Within ML-r2SCAN, Sr5GaGe2 (space group I4/mcm) is found to have a modulus of elasticity in shear of 19.8 GPa.
A dilute Y solute in In (space group C2/m) was studied in ML-r2SCAN+rVV10, where its solution energy E_sol (elemental solute reference) equals -1.24 eV.